Estimated by a model fitted to DFT

[ML-predicted r2SCAN+rVV10] Co₂B(110) covered by Pd₂Si(112̄1): ideal work of separation = 4.04 J m⁻²
[ML-predicted r2SCAN+rVV10] rhenium diboride-structured ReB₂(112̄0) with a Ga(010) overlayer (remark: this method has passed no lab check, and failed one on pairs that react): ideal work of separation = 3.13 J m⁻²
[ML-predicted r2SCAN+rVV10] Pnnm Pd2B(110) on Ibam Ba2ZnBi2(011) (remark: this method failed a lab check: work of separation): ideal work of separation = 1.67 J m⁻²
[ML-predicted r2SCAN+rVV10] Im-3m Mo(100) on P42/mnm SnO2(100) (remark: this method failed a lab check: work of separation): ideal work of separation = 3.4 J m⁻²
[ML-predicted r2SCAN+rVV10] NbSi₂(0001) covered by NdS(100): ideal work of separation = 1.87 J m⁻²
[ML-predicted r2SCAN+rVV10] Ca₄Al₆O₁₃(100) covered by Ni₃S₂(101̄1) (remark: this method failed a lab check: work of separation): ideal work of separation = 0.57 J m⁻²
[ML-predicted r2SCAN+rVV10] Cu₂MgSiS₄(010) covered by LiZn(111) (remark: this method failed a lab check: work of separation): ideal work of separation = 0.75 J m⁻²
[ML-predicted r2SCAN+rVV10] Pnma Pt2Ge3(100) on R-3m Bi2Se3(0001) (remark: this method failed a lab check: work of separation): ideal work of separation = 0.82 J m⁻²
[ML-predicted r2SCAN+rVV10] P21/c MoO2(100) on P6/mmm YSi2(10-11): ideal work of separation = 1.52 J m⁻²
[ML-predicted r2SCAN+rVV10] Fm-3m GdSb(100) on P-4m2 HgCdTe2(112) [zincblende (110)] (remark: this method failed a lab check: work of separation): ideal work of separation = 0.67 J m⁻²
[ML-predicted r2SCAN+rVV10] Ca₄Bi₂O(001) covered by InGaN₂(010) [wurtzite (10-10)]: ideal work of separation = 1.14 J m⁻²
[ML-predicted r2SCAN+rVV10] Ti₈C₅(011̄5) covered by TiB₂(0001): ideal work of separation = 4.51 J m⁻²
[ML-predicted r2SCAN+rVV10] Tl(101̄1) covered by CoSi(111): ideal work of separation = 2.01 J m⁻²
[ML-predicted r2SCAN+rVV10] P63mc InN(0001)A on P4/ncc Sr3SiO5(101): ideal work of separation = 1.86 J m⁻²
[ML-predicted r2SCAN+rVV10] P63/mmc Re(0001) on Pm-3m PrHg(111): ideal work of separation = 2.86 J m⁻²
[ML-predicted r2SCAN+rVV10] SrAgP(0001) covered by CaI₂(0001): ideal work of separation = 0.39 J m⁻²
[ML-predicted r2SCAN+rVV10] monoclinic HfZrO₄(001) [ferroelectric hafnia (100)] covered by LaNi₂(100) (remark: this method failed a lab check: work of separation): ideal work of separation = 2.13 J m⁻²
[ML-predicted r2SCAN+rVV10] Bi₂SiO₅(100) covered by SiS₂(010): ideal work of separation = 0.32 J m⁻²
[ML-predicted r2SCAN+rVV10] GaF₃(101̄4) covered by Hf(0001) (remark: this method failed a lab check: work of separation): ideal work of separation = 3.53 J m⁻²
[ML-predicted r2SCAN+rVV10] Fd-3m LiZn(111) on Fm-3m Ag(110): ideal work of separation = 1.82 J m⁻²
[ML-predicted r2SCAN+rVV10] niobium monoxide-structured NbO(110) with a Pd(001) overlayer (remark: this method has passed no lab check, and failed one on pairs that react): ideal work of separation = 3.64 J m⁻²
[ML-predicted r2SCAN+rVV10] SiO₂(001) [P4₁2₁2] covered by Mg(101̄1) (remark: this method failed a lab check: work of separation): ideal work of separation = 2.06 J m⁻²
[ML-predicted r2SCAN+rVV10] Ca₃AsN(100) covered by Ni(110) (remark: this method failed a lab check: work of separation): ideal work of separation = 1.48 J m⁻²
[ML-predicted r2SCAN+rVV10] TaN(101̄1) (ε-TaN type) with a Ca(111) overlayer (remark: this method has passed no lab check, and failed one on pairs that react): ideal work of separation = 2.28 J m⁻²
[ML-predicted r2SCAN+rVV10] Si₃Ge(110) [diamond structure (100)] covered by HfMo₂(100) (remark: this method failed a lab check: work of separation): ideal work of separation = 5.16 J m⁻²
[ML-predicted r2SCAN+rVV10] LiTl(110) covered by TaO₂(110): ideal work of separation = 1.14 J m⁻²
[ML-predicted r2SCAN+rVV10] CoAl(110) on MgWO4(−111) (wolframite structure) (remark: this method failed a lab check: a work of adhesion's change between two substrates): ideal work of separation = 1.14 J m⁻²
[ML-predicted r2SCAN+rVV10] P63/mmc Mo2GaC(10-10) on Fm-3m KCl(100) (remark: this method failed a lab check: work of separation): ideal work of separation = 0.28 J m⁻²
[ML-predicted r2SCAN+rVV10] Pm-3m Pd3Sn(100) on R-3m NaTmS2(10-14) (remark: this method failed a lab check: work of separation): ideal work of separation = 1.69 J m⁻²
[ML-predicted r2SCAN+rVV10] monoclinic ZrO₂(111) covered by CuAu₃(100) (remark: this method failed a lab check: work of separation): ideal work of separation = 1.06 J m⁻²
[ML-predicted r2SCAN+rVV10] CuPN₂(110) covered by IrGe₄(101̄0) (remark: this method failed a lab check: work of separation): ideal work of separation = 1.87 J m⁻²
[ML-predicted r2SCAN+rVV10] Sr₂TiO₄(001) covered by tetragonal GeO₂(100): ideal work of separation = 0.6 J m⁻²